crystal & theory & remark & hole barrier from the first layer into the second [eV] \\
\hline
β-AlxIn1−xGaO3 (x = 0.5)/β-Al0.5In0.25Ga1.25O3 heterojunction (substrate: β-Al0.5In0.5GaO3(010)) & an ML model of a dielectric-dependent hybrid + SOC & this method failed a lab check & 0.06 \\
KNbO3/LaScxIn1−xO3 (x = 0.5) heterojunction (substrate: SrTiO3(001)) & an ML model of a dielectric-dependent hybrid + SOC & this method failed a lab check & -0.05 \\
LaGaO3/LaScO3 heterojunction (substrate: CaZrO3(001)) & an ML model of a dielectric-dependent hybrid + SOC & this method failed a lab check & -0.02 \\
BaTiO3/CaTiO3 heterojunction (substrate: PbSn0.5Ti0.5O3(001)) & an ML model of a dielectric-dependent hybrid + SOC & this method failed a lab check & 0.17 \\
β-In0.25Ga1.75O3/β-AlIn0.25Ga0.75O3 on β-Al0.75Ga1.25O3(−201) & an ML model of a dielectric-dependent hybrid + SOC & this method failed a lab check & 0.21 \\
β-Al1.25In0.25Ga0.5O3/β-Al0.75In0.25GaO3 on β-Al0.75In0.25GaO3(001) & an ML model of a dielectric-dependent hybrid + SOC & this method failed a lab check & -0.18 \\
β-In0.25Ga1.75O3/β-Al1.25Ga0.75O3 on β-Ga2O3(−201) & an ML model of a dielectric-dependent hybrid + SOC & this method failed a lab check & 0.41 \\
SrZr0.25Sn0.75O3/LaGa0.25Sc0.75O3 on LaAlO3(001) & an ML model of a dielectric-dependent hybrid + SOC & this method failed a lab check & -0.74 \\
NaTaO3/AgTaxNb1−xO3 (x = 0.25) heterojunction (substrate: CaTiO3(001)) & an ML model of a dielectric-dependent hybrid + SOC & this method failed a lab check & -1.48 \\
LaScxLu1−xO3 (x = 0.25)/NaTaxSb1−xO3 (x = 0.25) heterojunction (substrate: LaScO3(001)) & an ML model of a dielectric-dependent hybrid + SOC & this method failed a lab check & 0.76 \\
LaScxLu1−xO3 (x = 0.75)/BaxPb1−xTiO3 (x = 0.5) heterojunction (substrate: SrTiO3(001)) & an ML model of a dielectric-dependent hybrid + SOC & this method failed a lab check & -0.61 \\
β-AlGaO3/β-(AlxGa1−x)2O3 (x = 0.75) heterojunction (substrate: β-AlIn0.25Ga0.75O3(010)) & an ML model of a dielectric-dependent hybrid + SOC & this method failed a lab check & 0.14 \\
LaxBi1−xScO3 (x = 0.5)/BaxSr1−xTiO3 (x = 0.5) heterojunction (substrate: BaSnO3(001)) & an ML model of a dielectric-dependent hybrid + SOC & this method failed a lab check & 0.31 \\
BaxSr1−xZrO3 (x = 0.5)/LaScxY1−xO3 (x = 0.25) heterojunction (substrate: Ba0.5Pb0.5Hf0.75Sn0.25O3(001)) & an ML model of a dielectric-dependent hybrid + SOC & this method failed a lab check & -0.40 \\
BaZrxTi1−xO3 (x = 0.75)/BaTiO3 heterojunction (substrate: KTa0.5Nb0.5O3(001)) & an ML model of a dielectric-dependent hybrid + SOC & this method failed a lab check & -0.53 \\
CaxPb1−xSnO3 (x = 0.5)/KTaxNb1−xO3 (x = 0.5) heterojunction (substrate: PrScO3(001)) & an ML model of a dielectric-dependent hybrid + SOC & this method failed a lab check & 0.56 \\